HfO(CO3) (P-1), Cl on O's site, in the growth that favours it most by ML-r2SCAN with HSE06 band edges (remark: further charges may be stable) => formation energy (E_F = E_g/2) 2.16 eV
NbSi/a-HfO2 stack, with 4.5 O/nm² at the interface by ML-DFT (r2SCAN) (remark: a learned potential made the glass) => unrelaxed work of separation 2.98 J/m²
V3Ge–InGaAs2(110) interface by ML-DFT (r2SCAN) => specific interface energy γ_i 0.92 J/m²
amorphous Si53Al32La15 oxynitride with 58% N by ML-r2SCAN with HSE06's shift (remark: a learned potential made the glass; this method failed a lab check) => estimated Tauc band gap 4.60 eV
amorphous As27Ge19Ga6S40Te8 by an ML model of a learned potential => specific mass 3.76 g cm⁻³
Cs3Ba5NbW2N10 (Pbcm), diffusion of interstitial niobium, ion charge: 3, path: the easiest by ML-r2SCAN on a learned potential's paths => activation energy for migration 1.34 eV
Na2CuSn2O8 (P-1) by ML-r2SCAN+U+rVV10 => bulk modulus B 59 GPa
Co(0001) on Si3N4(10−10) (β-silicon nitride structure) by ML-r2SCAN+rVV10 (remark: this method failed a lab check) => work of interfacial separation per unit area 2.53 J/m²
Zn9Ni7Ge8 (F-43m), (110) surface by ML-RPBE => energy of hydrogen adsorption with the revised Perdew–Burke–Ernzerhof (RPBE) functional -0.19 eV
SnO monolayer in contact with W(110) by ML-r2SCAN+rVV10 with HSE06 band edges (remark: this method failed a lab check) => n-type Schottky barrier 1.75 eV
HgCdO2 (R-3m), N on O's site by ML-hybrid DFT (HSE06) (remark: further charges may be stable) => charge-state transition level (−/0) referenced to the VBM 1.59 eV
Cu3HgO4 (P-1), (01-2) surface by ML-DFT (r2SCAN) => ionization energy 5.50 eV